Crystal & Space group & System & Functional & Remark & Formation energy in the -1 charge state with the Fermi level at the valence band maximum [eV] \\
\hline
ordered Ba$_{3}$Sn$_{0.25}$Ge$_{0.75}$O & P31m, No. 157 & aluminum replacing germanium, in the growth that favours it most & ML-r²SCAN+rVV10 with HSE06 band edges & further charges may be stable & 1.07 \\
MgGeAs2 & I-42d & Pd on Mg's site, in the growth that favours it most & ML-r²SCAN with HSE06 band edges & further charges may be stable & 2.45 \\
CdZnTe2 & P3m1 & Zr on Zn's site, in the growth that favours it most & ML-r²SCAN+rVV10 with HSE06 band edges & further charges may be stable & 3.77 \\
lanthanum diarsenide (LaAs$_{2}$) & P2$_{1}$/c, No. 14 & silicon replacing arsenic, in the growth that favours it most & ML-r²SCAN+rVV10 with HSE06 band edges & further charges may be stable & 1.57 \\